Estimated by a model fitted to DFT

Crystal & Symmetry & System & Method & Remark & Result \\
\hline
HfZrO4 & Pc & N on O's site next to interstitial Mn, an ordered alloy & estimated HSE06 & shallow levels aren't counted & energy of the +1/0 transition above the valence band top 3.15 eV \\
alpha-Al2O3 & R-3c & complex of Fe in place of one Al atom and an In_Al substitution & ML-HSE06 & shallow levels aren't counted & ε(-2/-3) referenced to the valence band edge 8.03 eV \\
alpha-quartz SiO₂ & #154 & complex of a Mg dopant on a Si site and vanadium in an interstitial position & surrogate hybrid DFT (HSE06) & shallow levels aren't counted & (−/0) acceptor level above the valence band 4.02 eV \\
3C-SiC & F-43m & Cl on C's site next to interstitial Fe & ML-estimated HSE06 & shallow levels aren't counted & position of the +3/+2 level above the VBM 1.16 eV \\